## Zn in Mo at 600 K
ML-r2SCAN results
intergranular segregation free energy: -0.55 eV